Rough figures, taken from calculations and perturbed at random

GaP, (V_P + V_Ga) complex by approximate HSE06 (remark: v_Ga can rearrange into a lower defect; v_P can rearrange into a lower defect) -> E_bind (V_Ga[0] + V_P[+] ⇌ (V_Ga-V_P)[+], positive if bound) 1.98 eV
C (Fd-3m), N migration by the vacancy mechanism, diamond-cubic, on C's site, paired with a vacancy of C, charge 0, unpaired electrons: 1 by approximate HSE06 -> 3D migration barrier 6.15 eV
zinc-blende BN, migration of the Be_B–V_B pair, charge state -4 by approximate HSE06 (remark: The guest and the vacancy have formal charges of one sign, so they may repel, and be kept together only by the definition) -> 3D migration barrier 3.78 eV
rutile SnO2, migration of the Zr_Sn–V_Sn pair, charge state -4 by approximate r2SCAN -> 3D migration barrier 3.57 eV